Surrogate-model predictions

Crystal	Functional	Separation work [J m-2]
orthorhombic Mo2C(010)/orthorhombic W2C(010) junction	surrogate r2SCAN+rVV10	7.5
cubic TaN(100)/orthorhombic AuSn4(010) junction	surrogate r2SCAN+rVV10	1.1
orthorhombic GeF2(100)/α-SeO2(100) junction	surrogate r2SCAN+rVV10	0.3
orthorhombic Bi2GeO5(100)/rhombohedral CdCN2(11-20) junction	surrogate r2SCAN+rVV10	1.2